Surrogate-model predictions

surrogate hybrid DFT (HSE06) gives an interstitial lithium atom complexed with an interstitial nickel atom (Li$_{\mathrm{i}}$–Ni$_{\mathrm{i}}$) in θ-Al$_{2}$O$_{3}$ (remark: shallow levels aren't counted) a double donor level (+/2+) above E$_{v}$ of 3.03 eV.